# Approximate values from a learned model for known or invented materials (not calculations)

Ge₃Ni₆Sc₂ (No. 189) by ML-r²SCAN => lowest plasma frequency 2.49 eV